These calculated values have been blurred a little, so none is exact.

Applied to a P3̄m1 CaCd₂Sb₂(0001)/P6₃/mmc BaAgP(0001) junction, approximate r2SCAN+rVV10 with HSE06 band edges gives the barrier height for holes going from CaCd₂Sb₂ to BaAgP as -0.03 eV.
For Pna21 CdP2(100) on R-3m Ba3P2O8(01-15), the approximate r2SCAN+rVV10 with HSE06 band edges barrier height for holes going from CdP₂ to Ba₃P₂O₈ is about 3.70 eV.
For the barrier height for holes going from Sr₂Ta₂O₇ to CuInSe₂ of a Cmcm Sr₂Ta₂O₇(010)/I4̄2d CuInSe₂(110) junction, approximate r2SCAN+rVV10 with HSE06 band edges yields about -3.14 eV.
Within the approximate r2SCAN+rVV10 with HSE06 band edges approximation, the barrier height for holes going from La₄O₄Se₃ to Rb₂CaH₄ for Amm2 La4O4Se3(010) on I4/mmm Rb2CaH4(001) takes the value about -0.01 eV.
Entry for a P4̄m2 HgCdTe₂(100) [zincblende (110)]/F4̄3m GaP(110) junction: approximate r2SCAN+rVV10 with HSE06 band edges barrier height for holes going from HgCdTe₂ to GaP = 0.16 eV.
Property: barrier height for holes going from CdS to Ag₂BaSnS₄; system: a F4̄3m CdS(111)A/I222 Ag₂BaSnS₄(100) junction; approximate r2SCAN+rVV10 with HSE06 band edges value: about -1.8 eV.
The approximate r2SCAN+rVV10 with HSE06 band edges prediction for the barrier height for holes going from RhF₃ to Ba₃As₁₄ of a R3̄c RhF₃(101̄4)/P2₁/c Ba₃As₁₄(010) junction is about -0.70 eV.
Within the approximate r2SCAN+rVV10 with HSE06 band edges approximation, the barrier height for holes going from BiO₂ to LaInO₃ for a C2/c BiO₂(100)/Pnma LaInO₃(110) junction takes the value about 0.41 eV.
Q: What is the approximate r2SCAN+rVV10 with HSE06 band edges barrier height for holes going from HfO₂ to Ca₂Al₂O₅ for a Pca2₁ HfO₂(110)/Ima2 Ca₂Al₂O₅(010) junction? A: about -0.64 eV.
In the case of a Pna2₁ CdP₂(100)/P2₁2₁2₁ GeF₂(100) junction, the barrier height for holes going from CdP₂ to GeF₂ from approximate r2SCAN+rVV10 with HSE06 band edges is 2.10 eV.
If approximate r2SCAN+rVV10 with HSE06 band edges is used for a Pbcn Rh₂S₃(100)/I4̄ ZnAl₂Te₄(100) junction, the resulting barrier height for holes going from Rh₂S₃ to ZnAl₂Te₄ is about 1.45 eV.
Using approximate r2SCAN+rVV10 with HSE06 band edges, we find that the barrier height for holes going from MgO to PbSe for a Fm3̄m MgO(100)/Fm3̄m PbSe(100) junction is about -2.13 eV.
